Machine-learning estimates, not calculations

A complex of substitutional Ti on the Zn sublattice and a Ni interstitial in cubic ZnSe was studied in estimated HSE06, where its binding energy when E_F lies at mid-gap equals 0.21 eV. An Ag_Ge substitution paired with S replacing a Ge atom in Ge-I was studied in ML-HSE06, where its binding energy when E_F lies at the valence band's top equals 1.49 eV. Ag on Si's site next to Sb on Si's site in c-Si was studied in estimated HSE06, where its fixed-charge binding energy (q = -1) equals 1.09 eV. Within ML-estimated HSE06, a W_Si substitution beside phosphorus substituting for oxygen in orthorhombic Si2N2O is found to have a complex binding energy, P_O(-1) + W_Si(-1) → P_O–W_Si(-2) of -0.08 eV. A vacancy on the Al site paired with a Be atom at an interstitial site in alpha-Al2O3 (R-3c) was studied in ML-predicted HSE06, where its binding energy (positive if they attract) (v_Al(-2) + Be_i(+2) → v_Al–Be_i(0)) equals 3.87 eV. Within ML-estimated HSE06, Ca occupying one B site next to the B-on-N substitution in bulk hexagonal BN is found to have a binding energy with the Fermi level at the valence band's top of 4.32 eV. The Nb_Mg-Li_i complex in rock-salt MgO was studied in ML-predicted HSE06, where its binding energy (positive if they attract) (Nb_Mg(0) + Li_i(+1) → Nb_Mg–Li_i(+1)) equals 0.21 eV. W on Hf's site next to interstitial K in monoclinic HfO2 was studied in ML-estimated HSE06, where its neutral binding energy equals 1.23 eV. As on O's site next to interstitial Cu in α-quartz SiO2 was studied in ML-predicted HSE06, where its binding energy for all-neutral constituents equals 4.62 eV. The V_Ga-Be_i complex in wurtzite GaN (P63mc) was studied in ML-estimated HSE06, where its association energy for v_Ga(-3) + Be_i(+2) → v_Ga–Be_i(-1) equals 5.42 eV. The F_O substitutional defect in the first coordination shell of the Be-on-In substitution in bixbyite In2O3 was studied in surrogate HSE06, where its pair binding energy for a Fermi level at the host's own trapped hole's level equals -0.24 eV. Within ML-estimated HSE06, a complex of a B_Zr substitution and Zn substituting for Zr in monoclinic ZrO2 is found to have a binding energy (attraction positive) for B_Zr(-1) + Zn_Zr(0) → B_Zr–Zn_Zr(-1) of 1.16 eV.